ML estimates for real and hypothetical materials:

| Crystal | Theory | Remark | Predicted Eg (Tauc) [eV] |
|---|---|---|---|
| amorphous AlZrON (41.3 at.% Al, 2.6 at.% Zr, 33.6 at.% O and 22.4 at.% N) | ML-r2SCAN with HSE06's shift | a learned potential made the glass; this method failed a lab check | 4.21 |
| amorphous Hf59Al23Si12Ta6 oxide | ML-r2SCAN with HSE06's shift | a learned potential made the glass; this method failed a lab check | 5.37 |